Values estimated by a neural network for possibly hypothetical materials (not first-principles results):

compound & symmetry & case & functional & remark & result \\
\hline
amorphous Si78Cu22 oxide & - & - & ML-r2SCAN+rVV10 & a learned potential made the glass & formation energy -2.72 eV/atom \\
Sr2NiCu3Ge4 & P-4m2 & - & ML-r2SCAN & - & predicted band gap 0.00 eV \\
CaLa3Mg4 & Pmmm & - & ML-r2SCAN & - & energy of formation -0.10 eV per atom \\
CaGa$_{4}$O$_{7}$ & P2$_{1}$/m & vacant gallium site (Va$_\text{Ga}$) & ML-HSE06 & further charges may be stable & transition level above valence band (0/-1) 1.84 eV \\
Cs$_{2}$(SH)Cl & P4/nmm & - & ML-r2SCAN+rVV10 & - & shear modulus 6.9 GPa \\
HfTi2N & R-3m & - & ML-r2SCAN & - & plasma frequency 3.48 eV \\
K$_{2}$ScIO$_{6}$ & R-3m & - & ML-HSE06 & - & predicted band gap 4.01 eV \\
Pm-3m Ca3BiN(110) on R-3m CaCN2(11-20), fit 2 & - & - & ML-r2SCAN+rVV10 & this method failed a lab check & work of separation 0.98 J/m² \\
AgPdTe$_{3}$ & P-1 & - & ML-r2SCAN+rVV10 & - & predicted band gap 0.00 eV \\
TbErAg$_{2}$Se$_{4}$ & Cmm2 & zirconium incorporated on the terbium sublattice (Zr$_\text{Tb}$), under the most favorable growth conditions for the defect & ML-r2SCAN with HSE06 band edges & further charges may be stable & formation energy with Fermi level in mid gap 0.98 eV \\
EuSn$_{2}$ & Cmcm & (Sn_Eu + Eu_Sn) defect complex, charge: 0 & ML-r2SCAN+rVV10 & - & energy to exchange two nearby atoms 2.24 eV \\
NaCuSe & P4/nmm & copper self-interstitial (Cu$_\text{i}$) & ML-r2SCAN with HSE06 band edges & further charges may be stable & transition level above valence band (0/-1) 1.44 eV \\
GeTeIrS & Immm & - & ML-r2SCAN+rVV10 & - & energy of formation -0.27 eV per atom \\
Cu2BAlTe4 & I-4 & neutral Te vacancy, Te-rich & ML-r2SCAN+rVV10 & - & defect formation energy 3.09 eV \\
calcium orthostannate & Pbam & antimony incorporated on the oxygen sublattice (Sb$_\text{O}$) & ML-HSE06 & further charges may be stable & transition level above valence band (0/-1) 3.29 eV \\
Sr3ZrO5 & Pnma & - & ML-r2SCAN & - & static permittivity 18.0 \\